Surrogate-model predictions

ML-estimated r2SCAN meta-GGA run on zinc blende InP, Au diffusing interstitially, q = -1 finished: migration barrier = 0.71 eV